# A fitted model's guesses (not first-principles results)

[ML-DFT-r2SCAN] La₂Zr₄In₄Pd₃Au (space group #10): plasma frequency ω_p = 2.50 eV
[an ML model of the study of adsorption in HSE06+D4 (starting from r2SCAN's structures)] Fr₃GeTe₃ (space group #15), (0 1 0) slab: adsorption energy ΔE_H calculated with HSE06+D4 = 0.85 eV
[ML-r2SCAN+D3] Ge₁₈Se₃₂S₅₀ glass (remark: a learned potential made the glass): estimated E_g (without band tails) = 2.11 eV
[ML-DFT-r2SCAN] crystalline Zr₃TaHf₄–a-HfO₂ interface (remark: a learned potential made the glass; this method failed a lab check): Φ_m,eff = 3.54 eV
[ML-r2SCAN+rVV10] amorphous La71Ta29 oxide (remark: a learned potential made the glass): formation energy = -3.58 eV atom⁻¹
[ML-DFT-r2SCAN] SrPtGa₂ (space group #63): plasma frequency ω_p = 4.62 eV
[ML-r2SCANh] Na₂Hf₆O₁₃ (space group #12): static dielectric constant κ = 17.4
[ML-r2SCAN+rVV10] monolayer GaSe on Sb(0001): unrelaxed interfacial cleavage energy = 0.22 J/m2
[ML-r2SCAN+rVV10 with HSE06 band edges] trigonal hafnium disulfide (0001)/titanium dioxide (100) (P4₂/mnm) junction: valence-band edge of HfS₂ above that of TiO₂ = 1.50 eV
[an ML model of the study of adsorption in HSE06 (starting from r2SCAN's structures)] Cu4InAl (space group F-43m), (110) surface: ΔE_F* (HSE06) = -1.05 eV
[an ML model of a learned potential] Ga₃₁As₃₁S₃₈ glass: density ρ = 3.84 g/cm3
[ML-HSE06 + spin-orbit coupling] ZnSe₀.₆₈₇₅S₀.₃₁₂₅/ZnTe₀.₀₆₂₅Se₀.₉₃₇₅ heterojunction (substrate: Ge(110)) (remark: this method failed a lab check): conduction-band edge of ZnSe₀.₉₃₇₅Te₀.₀₆₂₅ above that of ZnS₀.₃₁₂₅Se₀.₆₈₇₅ = 0.08 eV
[ML-DFT-r2SCAN] Sc₆Mg₂Ag (space group #71): plasma frequency ω_p = 1.52 eV
[ML-DFT-r2SCAN] Pd3Ag7 (space group C2/m): ΔE_f = -0.07 eV atom⁻¹
[ML-r2SCAN+rVV10] CsCa5GeBi3 (space group R-3), (10-17) surface: γ_surf = 0.50 J/m2
[ML-DFT-r2SCAN] In₂Ga₂Sb₂SeS (space group #122): ε_inf = 12.1
[ML-r2SCAN+rVV10 with HSE06 band edges] orthorhombic AlGaN₂(010) [wurtzite (10-10)]/cubic zinc selenide (110) junction: valence-band edge of AlGaN₂ above that of ZnSe = -1.13 eV
[ML-DFT-r2SCAN] YCu₂Ge₂ (space group #139), (1 0 3) slab: E_vac − E_F = 4.16 eV
[ML-r2SCAN with HSE06 band edges] Ni₂In₃/c-BN(110) (remark: this method failed a lab check): electron injection barrier = 2.40 eV
[ML-r2SCAN+rVV10 with HSE06 band edges] rutile ruthenium dioxide (101)/tetragonal AlGaAs₂(001) [zincblende (100)] interface (remark: this method failed a lab check): electron injection barrier = 1.30 eV
[ML-DFT-r2SCAN] NiSi on AlSb(001): areal energy density of the interface = 1.12 J/m2
[ML-r2SCAN+rVV10] germanium ditelluride (space group #14): isotopically pure average lattice thermal conductivity at room temperature (r2SCAN, BTE) = 0.61 W/mK
[ML-DD-RSH-CAM] Rb₃Bi₃SnS₈ (space group #166), vacancy on the sulfur sublattice (VS) (remark: further charges may be stable): (+/0) thermodynamic transition level above the valence band edge = 1.84 eV
[ML-r2SCAN on a learned potential's paths] K2PtC2 (space group P-3m1), C migration by the vacancy mechanism, path: the easiest: activation energy for migration = 1.44 eV